Calculated results with some random noise added

Calculations on the F–As complex (FC–AsSi) in 4H-SiC (#186) with approximate HSE06 hybrid DFT yield a double donor level (+1/+2) above Ev of 1.83 eV.